Calculated results with some random noise added

Crystal & Space group & Case & Functional & Result \\
\hline
monoclinic HfO2 & - & first-neighbour pair formed by Al at a site normally held by Hf and Sn substituting for Hf & approximate HSE06 & position of the -1/-3 level above the VBM 3.8 eV \\
HfZrO4 & Pc & nearest-neighbour pair of substitutional W on the Hf site and the V_O defect, an ordered alloy & approximate HSE06 & +1/0 ionization level above the VBM 3.72 eV \\